A fitted model's guesses for materials that may not exist

| Formula | Symmetry | Case | Functional | Remark | Result |
|---|---|---|---|---|---|
| Sn(100)/ThSe2(101) | - | - | ML-r2SCAN+rVV10 with HSE06 band edges | this method failed a lab check | Schottky barrier to the conduction band 0.06 eV |
| glassy Ti0.11Ge0.25Te0.27S0.37 | - | - | ML-r²SCAN | a learned potential made the glass | static k value 16.8 |
| zinc-blende AlN | - | Mg-on-Al substitution | ML-r2SCAN with HSE06 band edges | further charges may be stable | acceptor ionization energy (0/−) 1.20 eV |
| SrZrN2 | P4/nmm | N self-interstitial | ML-HSE | further charges may be stable | acceptor ionization energy (0/−) 1.38 eV |
| P42/nmc Zn3P2(001) on Pnnm FeP2(101) | - | - | ML-r2SCAN+rVV10 with HSE06 band edges | - | VBO (Zn3P2 − FeP2) 0.38 eV |
| ordered MnTe0.5Se0.5 | Pmc2_1 | (0 1 0)-oriented surface, from the bulk band edges | ML-r2SCAN+rVV10 | - | ionization potential 5.88 eV |
| La5MgFeGe4 | Cmmm | - | ML-r²SCAN | - | αV/3 at 300 K 12.4 10⁻⁶/K |
| ZrRh3 | Pm-3m | (1 1 0)-oriented surface | ML-DFT-LDA | - | electron work function 4.49 eV |
| glassy Y0.75Nb0.25O1.75 | - | - | ML-r2SCAN with HSE06's shift | a learned potential made the glass; this method failed a lab check | predicted band gap energy by the Tauc method 4.58 eV |
| CaNb6O16 | Cm | temperature: 300 | ML-r²SCAN | - | direction-averaged phonon thermal conductivity of the isotopically pure crystal at 300 K from the Boltzmann transport equation with r2SCAN 2.67 W/mK |
| C16H11ClO | Pc | - | ML-r2SCAN+rVV10 | - | CBM effective mass 5.7 mₑ |
| ZnBe2S3 | P6_3mc | - | ML-HSE | - | predicted energy gap 4.11 eV |